Estimates, from a fitted model

# ML-estimated melting point [K]; ML-estimated Young's modulus [GPa]; ML-estimated shear modulus μ [GPa]; ML-estimated Debye temperature [kelvin]
H9C3Ir = 390, 23.6, 9.5, 270
SiNiO3 = 1800, 200, 79, 660
NbGe (niobium germanide) (Fm-3m) = 2000, 227, 88, 400
Rb5Ge4F21 (P21) = 680, 29.2, 11.7, 230
RhP (rhodium monophosphide) = 1500, 219, 85, 410
Mg3Mo intermetallic = 1200, 93, 36.9, 370
Cr0.96Ga0.04AlO4 (chromium gallium aluminum oxide) = 1300, 122, 48.6, 550
Li2BiIr intermetallic = 1200, 77, 29.3, 210
Ga3Sn intermetallic = 390, 54, 19.6, 210
CuCoSbS3 = 940, 71, 27.4, 270
Y2SeO2 (P-3m1) = 2400, 163, 65, 420
EuBr3 (europium tribromide) = 880, 28.8, 11.0, 150
K6Y2SiCl16 = 810, 21.6, 8.5, 210
YbEr2 intermetallic = 1300, 36.9, 15.5, 140
YCo intermetallic = 1400, 89, 33.4, 290
Sn2Mo = 1500, 166, 66, 310
Sr7Cl2F12 = 1500, 80, 32.2, 350
Mg11Ni4 intermetallic = 970, 74, 28.1, 380
LiGaCl4 = 490, 18.0, 7.1, 200
Cu2GeHgO4 = 1100, 71, 26.8, 270
Ga5Bi3 = 530, 51, 18.2, 160
LiMgF3 = 1200, 125, 52, 630
BaFeO1.572S1.048 = 1600, 88, 33.5, 300
Li2BeCl4 (lithium beryllium chloride) = 650, 27.6, 11.0, 290
MgLu2O4 (magnesium lutetium oxide) = 2500, 191, 74, 420
Li4Sb6Se11 = 880, 38.8, 15.7, 200
RbSn2Cl5 (rubidium tin chloride) = 570, 22.3, 9.0, 170
Pd0.03Ni0.97 intermetallic = 1700, 212, 80, 450
Mg2Zn intermetallic = 830, 70, 25.2, 350
NdLaO3 (neodymium lanthanum oxide) = 2500, 152, 59, 380
BaSi2Te5 (C2/c) = 1000, 28.1, 10.9, 150
Ta3Cu4O8 (tantalum copper oxide) = 1600, 128, 49.9, 330